Estimated by a model fitted to DFT

{"formula": "monoclinic gallium sesquioxide", "case": "La–W complex (La_Ga–W_Ga)", "xc": "surrogate HSE06", "E_bind (neutral defects, energy released on pairing) [eV]": 0.1}
{"formula": "monoclinic hafnium(IV) oxide", "sg": "P2_1/c", "case": "K–vacancy complex (K_Hf–v_O)", "xc": "estimated HSE06", "remark": "shallow levels aren't counted", "(1+/1-) level relative to the valence band maximum [eV]": 1.31}
{"formula": "4H-SiC", "sg": "P63mc", "case": "S on C's site next to interstitial vanadium (V, which isn't a vacancy)", "xc": "ML-estimated HSE06", "E_bind ((S_C-vanadium_i)^0 formed from S_C^0 + vanadium_i^0, energy released on pairing) [eV]": 1.31}
{"formula": "wurtzite beryllium monoxide", "case": "La hopping between interstitial positions, triply positive", "xc": "surrogate r2SCAN", "migration barrier [eV]": 2.34}
{"formula": "beta-trisilicon tetranitride", "sg": "P6_3/m", "case": "Y–H complex (Y_Si–H_i)", "xc": "surrogate HSE06", "E_bind (EF at the VBM, energy released on pairing) [eV]": 0.62}
{"formula": "wurtzite AlN", "sg": "P63mc", "case": "Mn on Al's site next to interstitial C", "xc": "ML-estimated HSE06", "remark": "shallow levels aren't counted", "(3+/2+) level's depth below the conduction band minimum [eV]": 4.61}
{"formula": "monoclinic zirconium(IV) oxide", "sg": "P2_1/c", "case": "Ba–Sr complex (Ba_Zr–Sr_Zr)", "xc": "ML-predicted HSE06", "E_bind ((Ba_Zr-Sr_Zr)^0 formed from Ba_Zr^0 + Sr_Zr^0, energy released on pairing) [eV]": 1.54}
{"formula": "2H-tungsten(IV) selenide", "sg": "P6_3/mmc", "case": "complex of a missing W atom and the vanadium interstitial", "xc": "ML-predicted HSE06", "E_bind ((v_W-vanadium_i)^1+ formed from v_W^1- + vanadium_i^2+, energy released on pairing) [eV]": 1.9}
{"formula": "α-Al2O3", "sg": "R-3c", "case": "Be on Al's site next to a vacancy of Al", "xc": "surrogate HSE06", "E_bind (EF at midgap, energy released on pairing) [eV]": -1.15}
{"formula": "α-quartz GeO2", "sg": "P3121", "case": "Ga on Ge's site next to interstitial Ni", "xc": "ML-HSE06", "remark": "shallow levels aren't counted", "(1+/0) level relative to the valence band maximum [eV]": 3.23}
{"formula": "GaAs (gallium monoarsenide)", "case": "As–Li complex (As_Ga–Li_i)", "xc": "ML-estimated HSE06", "remark": "shallow levels aren't counted", "(3+/2+) level's depth below the conduction band minimum [eV]": 1.27}
{"formula": "alpha-quartz SiO2", "sg": "P3221", "case": "Ge on Si's site next to interstitial Li", "xc": "ML-predicted HSE06", "E_bind ((Ge_Si-Li_i)^1+ formed from Ge_Si^0 + Li_i^1+, energy released on pairing) [eV]": 0.02}
{"formula": "YOF", "sg": "R-3m", "case": "Zr migration by the interstitial mechanism, rhombohedral, charge +2", "xc": "ML-estimated r2SCAN", "migration barrier [eV]": 1.87}
{"formula": "SiGe", "sg": "F-43m", "case": "Mn migration by the interstitial mechanism, ordered zinc-blende, charge +2", "xc": "ML-r2SCAN", "migration barrier [eV]": 0.74}
{"formula": "GaN (gallium mononitride)", "case": "Cu–vacancy complex (Cu_Ga–v_N)", "xc": "ML-estimated HSE06", "E_bind ((Cu_Ga-v_N)^2+ formed from Cu_Ga^0 + v_N^2+, energy released on pairing) [eV]": 2.21}
{"formula": "bixbyite diindium trioxide", "case": "Mo hopping between interstitial positions, singly positive", "xc": "ML-r2SCAN", "migration barrier [eV]": 1.39}
{"formula": "rhombohedral LaAlO3", "sg": "R-3c", "case": "Mg on Al's site next to Si on La's site", "xc": "ML-HSE06", "E_bind ((Mg_Al-Si_La)^1+ formed from Mg_Al^0 + Si_La^1+, energy released on pairing) [eV]": 0.79}
{"formula": "InGaZnO4 (indium gallium zinc oxide)", "sg": "P2/m", "case": "Sn–Zr complex (Sn_Ga–Zr_Zn), an ordered alloy", "xc": "surrogate HSE06", "remark": "shallow levels aren't counted", "(3+/1+) level relative to the valence band maximum [eV]": 2.95}
{"formula": "diamond cubic Si", "sg": "Fd-3m", "case": "O on Si's site next to interstitial vanadium (V, which isn't a vacancy)", "xc": "surrogate HSE06", "remark": "shallow levels aren't counted", "(0/1-) level relative to the valence band maximum [eV]": 1.02}